Neither calculated nor measured, every value below is a machine-learned model's estimate of what the named method would find. Some random noise has been added.

For the Mo(110)/X1 oxyorthosilicate-structured La$_{2}$SiO$_{5}$(-101) stack with oxygen impurities at 1.3e15 cm⁻² between the layers (remark: not checked against measurements), we find the surrogate r2SCAN relaxed work of separation (cost per unit area of detaching the film, with the impurity on the more favourable face) to be about 0.0 J m-2.
The short answer is that the surrogate r2SCAN+rVV10 separation energy per unit area (after relaxation, impurity kept on the side that minimizes the energy) for the Al(001)/molybdenum disilicide-structured MoSi$_{2}$(001) stack with 8.7 hydrogen atoms per square nanometre between the layers (remark: this method has passed no lab check, and failed one on pairs that react) is 2.0 J m-2.
We consider Au(111) deposited over chlorine at an areal density of 9.9 nm^-2 on fluorite-structured SrF$_{2}$(111) (remark: this method failed a lab check: a work of adhesion's change between two substrates), for which the surrogate r2SCAN+rVV10 relaxed interfacial work of separation is 0.35 J m-2.
Modelling CrB-structured NbB(111) covered first with chromium at an areal density of 8.1 nm^-2 and then with RuAl(110) (remark: not checked against measurements) with surrogate r2SCAN, one finds that the separation energy per unit area (after relaxation, impurity kept on the side that minimizes the energy) is 4.0 J m-2.
The separation energy per unit area (after relaxation, impurity kept on the side that minimizes the energy) for the Nb(110)/Ti-terminated 211 MAX-structured Ti$_{2}$AlN(0001) interface after the addition of aluminum at 6.5 atoms per nm² (remark: not checked against measurements), according to surrogate r2SCAN, is 2.9 J m-2.
The table lists the surrogate r2SCAN relaxed separation energy per unit area for V-terminated aluminium diboride-structured VB$_{2}$(0001) coated with Bi(0001), with 12.2 atoms/nm² of sulfur at the boundary (remark: not checked against measurements) as 0.1 J m-2.
